Estimated by a model fitted to DFT

Within ML-predicted HSE06, a nickel–nitrogen defect pair (NiHf–NO) in baddeleyite-type HfO2 (remark: shallow levels aren't counted) is found to have a (4+/3+) transition level above the valence band of 0.39 eV.
Within ML-predicted HSE06, a chromium–vacancy defect pair (Cr_{i}–V_{Si}) in diamond cubic Si [Fd-3m] is found to have a binding energy of the complex for Fermi level in the middle of the gap (positive if bound) of 2.3 eV.
La on In's site next to a vacancy of O in bixbyite In2O3 [Ia-3] was studied in surrogate HSE06, where its binding energy of the complex for (La_{In}–V_{O})^2+ from La_{In}^0 + V_{O}^2+ (positive if bound) equals 0.1 eV.
Within surrogate HSE06, a vacancy–calcium defect pair (VO–CaSi) in α-quartz SiO2 is found to have a binding energy of the complex for (Ca_{Si}–V_{O})^1+ from Ca_{Si}^1- + V_{O}^2+ (positive if bound) of 5.05 eV.
Within surrogate HSE06, Ca on In's site next to interstitial K in InGaZnO4 [P2/m] (an ordered alloy) is found to have a binding energy of the complex for (Ca_{In}–K_{i})^1+ from Ca_{In}^0 + K_{i}^1+ (positive if bound) of 0.24 eV.
A nickel–lithium defect pair (NiB–LiB) in c-BAs was studied in ML-HSE06, where its binding energy of the complex for (Li_{B}–Ni_{B})^1+ from Li_{B}^0 + Ni_{B}^1+ (positive if bound) equals 0.68 eV.
A fluorine–vacancy defect pair (F_{i}–V_{Zr}) in monoclinic ZrO2 [P21/c] was studied in surrogate HSE06, where its binding energy of the complex for neutral pair from neutral constituents (positive if bound) equals 0.59 eV.
Within ML-HSE06, a hydrogen–beryllium defect pair (H_{i}–Be_{i}) in beta-Ga2O3 [C2/m] is found to have a binding energy of the complex for neutral pair from neutral constituents (positive if bound) of 0.45 eV.